Properties predicted by machine learning for known or invented materials

Q: What does ML-r2SCAN+rVV10 give for Mg₂TiCN₄ (R3, No. 146)?
A: The mean electron mass is 2.25 electron masses.

Q: What does ML-r2SCAN+rVV10 give for Cs₂GaBTe₅ (P2/m, No. 10)?
A: The mean electron mass is 0.90 electron masses.

Task: estimate the ML-r2SCAN+U result for Rb₂PuO₄ (I4/mmm, No. 139).
Answer: mean electron mass 3.4 electron masses

Q: What does ML-DFT (r2SCAN) give for ordered CaZr₀.₂₅Ti₀.₇₅GeO₅ (P1̄, No. 2)?
A: The mean electron mass is 2.28 electron masses.

Task: estimate the ML-r2SCAN+rVV10 result for K₂MnV₂O₇ (P4̄2₁m, No. 113).
Answer: mean electron mass 18.1 electron masses

Task: estimate the ML-r2SCAN+U result for Fe₄SeF₆ (P4₂/nmc, No. 137).
Answer: mean electron mass 0.86 electron masses

Task: estimate the ML-DFT (r2SCAN) result for CsRb₂TcO₄ (I4̄2m, No. 121).
Answer: mean electron mass 2.05 electron masses

Q: What does ML-DFT (r2SCAN) give for Cs₂Pt₃Se₄ (Fmmm, No. 69)?
A: The mean electron mass is 1.09 electron masses.

Q: What does ML-r2SCAN+rVV10 give for GeTe₂ (germanium ditelluride) (C2/c, No. 15)?
A: The mean electron mass is 0.32 electron masses.

Q: What does ML-r2SCAN+rVV10 give for ZnAu₂Br₄ (I4̄2m, No. 121)?
A: The mean electron mass is 0.241 electron masses.

Task: estimate the ML-r2SCAN+rVV10 result for BeSeO4·4H2O (Cmce).
Answer: mean electron mass 0.64 electron masses

Q: What does ML-r2SCAN+rVV10 give for MnTe₂S₃ (Pnma, No. 62)?
A: The mean electron mass is 0.58 electron masses.

Task: estimate the ML-DFT (r2SCAN) result for Rb3V3Ag10Ge2Se11S7 (P-1).
Answer: mean electron mass 7.5 electron masses

Q: What does ML-r2SCAN+U give for FrSr₂AgF₈ (P2, No. 3)?
A: The mean electron mass is 14.4 electron masses.

Q: What does ML-r2SCAN+U give for CoTi₃Mg₂(PO₄)₆ (P1, No. 1)?
A: The mean electron mass is 38 electron masses.

Task: estimate the ML-DFT (r2SCAN) result for Sm2CdPdO6 (P21/c).
Answer: mean electron mass 2.09 electron masses

Task: estimate the ML-DFT (r2SCAN) result for Ac₂AlP₃ (Pnma, No. 62).
Answer: mean electron mass 0.36 electron masses

Q: What does ML-DFT (r2SCAN) give for Y₂TiMoO₈ (P1̄, No. 2)?
A: The mean electron mass is 6.0 electron masses.

Q: What does ML-DFT (r2SCAN) give for PdRuF6 (R-3)?
A: The mean electron mass is 8.9 electron masses.

Q: What does ML-r2SCAN+rVV10 give for PdSiS (Pca21)?
A: The mean electron mass is 0.263 electron masses.

Q: What does ML-r2SCAN+rVV10 give for Ba2CaSnS4 (P2/m)?
A: The mean electron mass is 0.45 electron masses.

Q: What does ML-r2SCAN+U+rVV10 give for Mn₃In₂Br₈ (C2/m, No. 12)?
A: The mean electron mass is 1.68 electron masses.

Q: What does ML-DFT (r2SCAN) give for RbTa₂O₄(OH) (Pna2₁, No. 33)?
A: The mean electron mass is 1.17 electron masses.

Q: What does ML-r2SCAN+rVV10 give for C18H33Br3O5 (P1)?
A: The mean electron mass is 7.1 electron masses.

Q: What does ML-r2SCAN+rVV10 give for CaMgB4C4 (Fdd2)?
A: The mean electron mass is 0.47 electron masses.

Q: What does ML-DFT (r2SCAN) give for Rb4Ca3H10 (I4/mmm)?
A: The mean electron mass is 0.79 electron masses.

Task: estimate the ML-r2SCAN+rVV10 result for K₂Ag₂CeS₄ (C2/m, No. 12).
Answer: mean electron mass 30 electron masses

Task: estimate the ML-DFT (r2SCAN) result for KDy4AuO8 (Cmmm).
Answer: mean electron mass 1.56 electron masses

Q: What does ML-r2SCAN+U give for Ni(NH₃)₄(NO₂)₂ (R32, No. 155)?
A: The mean electron mass is 9.4 electron masses.

Q: What does ML-DFT (r2SCAN) give for K₂Sr₇Al₆F₃₄ (C2/m, No. 12)?
A: The mean electron mass is 0.58 electron masses.

Q: What does ML-DFT (r2SCAN) give for RaSnTeO₆ (P312, No. 149)?
A: The mean electron mass is 0.42 electron masses.

Task: estimate the ML-r2SCAN+rVV10 result for TbCu₃Te₃ (Pnma, No. 62).
Answer: mean electron mass 0.55 electron masses